Calculated results with some random noise added

Crystal & Symmetry & Case & Theory & Remark & Result \\
\hline
α-quartz SiO2 & - & N on O's site next to a vacancy of O & approximate HSE06 & N_O–v_O(+1) has rearranged away from the named sites; N_O–v_O(0) has rearranged away from the named sites & ε(+1/0) − E_V 4.18 eV \\
monoclinic HfO2 & - & Al_Hf-Ta_Hf pair & approximate HSE06 & the host may rearrange around Al_Hf–Ta_Hf(+2) & ε(+2/+1) above the valence band maximum 0.45 eV \\
silicon & - & P atom occupying a Si site paired with an extra, interstitial C atom & approximate HSE06 & - & +1/0 level relative to the VBM 0.5 eV \\
α-Al2O3 & - & Si on the Al site paired with Ti replacing an Al atom & approximate HSE06 & - & transition level above valence band (+2/+1) 3.27 eV \\
cubic In2O3 & - & nearest-neighbour pair of the In monovacancy and interstitial F & approximate HSE06 & v_In–F_i(-2) can rearrange into a lower defect; the host may rearrange around v_In–F_i(-2); v_In–F_i(-4) may not be converged; v_In–F_i can rearrange into a lower defect; at or just beyond a band edge in HSE06 & ε(-2/-4) − E_V 2.77 eV \\
wurtzite AlN & P63mc & substitutional O on the N sublattice paired with substitutional Si on the Al sublattice & approximate HSE06 & - & 0/-1 ionization level above the VBM 5.48 eV \\
β-Ga2O3 & - & magnesium replacing a gallium atom paired with a Zn_Ga substitution & approximate HSE06 & - & position of the 0/-1 level above the VBM 1.17 eV \\